Surrogate-model predictions

ML-estimated HSE06 run on m-HfO₂, vacancy–oxygen defect pair (VHf–OHf) (remark: shallow levels aren't counted) finished: charge-state transition level (−/2−) referenced to the VBM = 1.82 eV
surrogate HSE06 run on beta-SiC, vacancy–arsenic defect pair (VC–AsC) (remark: shallow levels aren't counted) finished: charge-state transition level (+/0) referenced to the VBM = 2.1 eV
ML-r2SCAN run on zinc-blende ZnS, zinc-vacancy-assisted migration of zinc-site titanium, q = 0 finished: migration barrier = 1.5 eV
ML-predicted r2SCAN run on ordered ferroelectric ZrHfO₄, silicon diffusing interstitially, q = -2 finished: migration barrier = 0.98 eV
ML-predicted HSE06 run on 2H-WS₂, titanium–tantalum defect pair (TiW–TaW) finished: Eb for (Ta_W-Ti_W)′ formed from Ta_W′ + Ti_W× (positive if bound) = -0.05 eV
estimated HSE06 run on wurtzite GaN (space group P6₃mc), lithium–vacancy defect pair (Liᵢ–V_Ga) (remark: shallow levels aren't counted) finished: charge-state transition level (0/−) referenced to the VBM = 1.05 eV
ML-predicted HSE06 run on ZnTe (space group F-43m), titanium–aluminum defect pair (TiZn–AlZn) (remark: shallow levels aren't counted) finished: charge-state transition level (+/0) referenced to the VBM = 1.91 eV
ML-estimated HSE06 run on θ-Al₂O₃ (space group C2/m), vacancy–carbon defect pair (VO–CO) finished: Eb for (C_O-V_O)′ formed from C_O′ + V_O× (positive if bound) = 0.43 eV
ML-predicted HSE06 run on β-Si₃N₄, silicon–cadmium defect pair (SiN–CdSi) (remark: shallow levels aren't counted) finished: charge-state transition level (0/−) referenced to the VBM = 2.82 eV
surrogate HSE06 run on bixbyite In₂O₃ (space group Ia-3), copper–calcium defect pair (Cuᵢ–Ca_In) finished: Eb for neutral defects (positive if bound) = 2.76 eV
ML-predicted HSE06 run on diamond cubic Si, platinum–germanium defect pair (PtSi–GeSi) finished: Eb for (Ge_Si-Pt_Si)× formed from Ge_Si× + Pt_Si× (positive if bound) = 0.1 eV
ML-estimated HSE06 run on rutile GeO₂ (space group P4₂/mnm), yttrium–gallium defect pair (YGe–GaGe) (remark: shallow levels aren't counted) finished: charge-state transition level (+/0) referenced to the VBM = 0.17 eV
estimated HSE06 run on baddeleyite (ZrO₂), tungsten–beryllium defect pair (WZr–BeZr) (remark: shallow levels aren't counted) finished: charge-state transition level (2+/0) referenced to the VBM = 1.03 eV
estimated HSE06 run on zinc-blende SiGe, vacancy–platinum defect pair (VSi–PtGe), ordered arrangement of the alloy atoms finished: Eb for (Pt_Ge-V_Si)′′ formed from Pt_Ge′ + V_Si′ (positive if bound) = 1.83 eV